the AlZn$_{2}$Ni$_{3}$Pt$_{6}$ (111) surface (space group #221) was studied in ML-RPBE, where its RPBE ΔE$_{ads}$(*O) equals 0.4 eV.
MgMnO$_{2}$ (space group #59) was studied in ML-r2SCAN+U, where its bulk modulus B equals 163 GPa.